Machine-learning estimates.

According to ML-r²SCAN+rVV10 with HSE06 band edges, a P63/mmc BN(0001)/R-3m SrCN2(01-12) stack has a valence offset (film less substrate) of -1.59 eV.
At the ML-r²SCAN+rVV10 with HSE06 band edges level, a F-43m LiZnN(110)/Pnma ScAlO3(100) stack shows a valence offset (film less substrate) of 2.97 eV.
At the ML-r²SCAN+rVV10 with HSE06 band edges level, a P3121 Te(10-10)/Pa-3 MgSe2(100) stack shows a valence offset (film less substrate) of 1.12 eV.
At the ML-r²SCAN+rVV10 with HSE06 band edges level, a R-3c LaAlO3(01-12)/Fd-3m C(100) stack shows a valence offset (film less substrate) of -1.64 eV.